Properties predicted by machine learning for known or invented materials

Calculations on monoclinic Y4Ga2O9 (space group No. 14) with ML-r²SCAN yield an ε_inf of 3.6.